Machine-learning estimates, not calculations

Calculations on the CdP₂(110)/CuGaS₂(101) interface with surrogate r2SCAN+rVV10 yield an ideal work of separation (W_sep) of 1.06 J/m2. Calculations on Pm-3n W(111) on I4/mmm TiGa3(112) with surrogate r2SCAN+rVV10 yield an ideal work of separation (W_sep) of 4.34 J/m2.